monoclinic NpCu2Ra2S5 (space group No. 12) (at 300 K) was studied in ML-r2SCAN meta-GGA, where its monoisotopic lattice thermal conductivity equals 2.29 W m⁻¹ K⁻¹. Within ML-r2SCAN+rVV10, amorphous Si42Zr35Sr17Al6 oxynitride with 41% N (remark: a learned potential made the glass) is found to have an E-modulus of 114 GPa. Within ML-r2SCAN meta-GGA, rhombohedral AlPtPdHf2Sb (space group No. 160) is found to have a high-frequency relative permittivity of 16.3. Within ML-r2SCAN meta-GGA, Sr2OF2 (space group P-3m1) is found to have a static dielectric constant κ of 8.9. orthorhombic MoCu3Zn7Li14O18 (space group No. 36) was studied in ML-r2SCAN+U, where its bulk modulus B equals 105 GPa. The (12-1) surface of Ge2WO5 (space group P21/c) (from the bulk band edges) was studied in ML-r2SCAN meta-GGA, where its ionization energy equals 6.73 eV. tetragonal Sn4Rb2SBr8 (space group No. 87) was studied in ML-HSEsol, where its estimated band gap equals 2.80 eV. Within ML-DFT (PBEsol), orthorhombic In2PdSc (space group No. 63) is found to have a bulk resistivity at room temperature of 27.6 μΩ·cm.